Crystal  Symmetry  Case  Theory  Remark  Result
Mg8Si2Ge14MoW7  P4mm  -  ML-PBEsol + spin-orbit coupling  -  resistivity ρ at 300 K 39.2 μΩ-cm
AlAs/Al0.25Ga0.75As0.5Sb0.5 on Ge(110)  -  -  ML-HSE06 + spin-orbit coupling  this method failed a lab check  band offset CBM(Al0.25Ga0.75As0.5Sb0.5) − CBM(AlAs) 0.10 eV
Mg4Zr4ScGa3N12  P21/m  -  ML-r2SCAN meta-GGA  -  effective mass of a hole (m*_h) 0.99 m₀
W (110) on a KCl (001) substrate  -  -  ML-r2SCAN+rVV10 with HSE06 band edges  -  n-SBH 2.47 eV
Rh  Fm-3m  dilute Co solute  ML-r2SCAN meta-GGA  -  enthalpy of solution from the pure element 0.16 eV
NbMn4  C2/m  (20-1) slab  ML-r2SCAN meta-GGA  -  E_vac − E_F 3.98 eV
Ta5Si3 (110) (I4/mcm)/CdCl2 (0001) (R-3m) junction, fit 2  -  -  ML-r2SCAN+rVV10  this method failed a lab check  work of separation (WoS) 0.91 J/m2
Ba6Al2S9  P-3m1  -  ML-G0W0 with spin-orbit coupling  -  estimated bandgap 3.80 eV